| Crystal | Symmetry | Functional | Cohesive energy [eV/atom] |
|---|---|---|---|
| tetragonal CSSc2 | P-4n2 | ML-r2SCAN | 6.14 |